Surrogate-model predictions

Task: estimate the surrogate r²SCAN+rVV10 result for half-Heusler LiAlSi(100) on tetragonal InGaAs₂(001) [zincblende (100)].
Answer: ideal work of separation 2.62 J m⁻²

Q: What does surrogate r²SCAN+rVV10 give for cubic FeNi₃(111) on cubic Ir(111)?
A: The ideal work of separation is 4.92 J m⁻².

Q: What does surrogate r²SCAN+rVV10 give for the HfGeO₄(112)–Ru(0001) interface (remark: this method failed a lab check: a work of adhesion's change between two substrates)?
A: The ideal work of separation is 2.12 J m⁻².

Q: What does surrogate r²SCAN+rVV10 give for hexagonal Dy(101̄1) on monazite-type LaVO₄(010) (remark: this method failed a lab check: work of separation)?
A: The ideal work of separation is 2.22 J m⁻².

Task: estimate the surrogate r²SCAN+rVV10 result for the VN(001)–Ce(001) interface (remark: this method has passed no lab check, and failed one on pairs that react).
Answer: ideal work of separation 2.51 J m⁻²

Task: estimate the surrogate r²SCAN+rVV10 result for cubic CoSi(110) on cubic YB₁₂(110).
Answer: ideal work of separation 3.07 J m⁻²

Q: What does surrogate r²SCAN+rVV10 give for fluorite-type NiSi₂(111) on orthorhombic Hf₃AlN(021)?
A: The ideal work of separation is 3.29 J m⁻².

Task: estimate the surrogate r²SCAN+rVV10 result for P63/mmc Ta4AlC3(0001) on Fd-3m YRh2(100).
Answer: ideal work of separation 4.34 J m⁻²

Q: What does surrogate r²SCAN+rVV10 give for pyrite-type PdAs₂(100) on antiperovskite Ti₃InN(110)?
A: The ideal work of separation is 3.46 J m⁻².

Q: What does surrogate r²SCAN+rVV10 give for tetragonal InGaSb₂(100) [zincblende (110)] on orthorhombic Bi₂S₃(100)?
A: The ideal work of separation is 0.33 J m⁻².

Task: estimate the surrogate r²SCAN+rVV10 result for Cmce Ba2PdF6(100) on P-4m2 CdZnTe2(001) [zincblende (100)].
Answer: ideal work of separation 0.92 J m⁻²

Q: What does surrogate r²SCAN+rVV10 give for orthorhombic PtGe(101) on hexagonal VP(101̄0)?
A: The ideal work of separation is 2.09 J m⁻².